compound	method	remark	conduction band lineup (insulator measured from the semiconductor) [eV]
a-Sc0.6La0.4O1.5 on gallium nitride	ML-r2SCAN with hybrid band edges	a learned potential made the glass; this method failed a lab check	1.74
a-Sr2Ta2O7 on gallium nitride	ML-r2SCAN with hybrid band edges	a learned potential made the glass; this method failed a lab check	1.87
a-Al0.7B0.3O1.5 on 4H-SiC	ML-r2SCAN with hybrid band edges	a learned potential made the glass; this method failed a lab check	1.51
a-Rh0.9Nb0.1O1.6 on gallium nitride	ML-r2SCAN with hybrid band edges	a learned potential made the glass; this method failed a lab check	0.56
amorphous Ti0.7Sn0.3O2 on GaN	ML-r2SCAN with hybrid band edges	a learned potential made the glass; this method failed a lab check	0.45
a-Zr0.6Mg0.4O1.6 on AlGaAs2	ML-r2SCAN with hybrid band edges	a learned potential made the glass; this method failed a lab check	1.12
a-Si0.8Zn0.2O1.8 on SiGe	ML-r2SCAN with hybrid band edges	a learned potential made the glass; this method failed a lab check	2.61
a-B0.6Y0.4O1.29N0.14 on molybdenum disulfide monolayer	ML-r2SCAN with hybrid band edges	a learned potential made the glass; this method failed a lab check	3.15